| formula | space group | method | rigidity modulus [GPa] |
|---|---|---|---|
| C14H11N3O2S | P-1 | ML-r²SCAN+rVV10 | 5.5 |